These calculated values have been blurred a little, so none is exact

| Crystal | Case | Functional | Remark | Result |
|---|---|---|---|---|
| α-quartz SiO2 | substitutional C on the O site immediately neighbouring one Li atom in an interstitial position | approximate HSE06 | C_O–Li_i(+1) is lower with its parts further apart | thermodynamic +1/0 level above the valence band 3.57 eV |
| monoclinic ZrO2 | F on O's site next to Hf on Zr's site | approximate HSE06 | - | (+1/0) level measured from the valence band maximum 4.46 eV |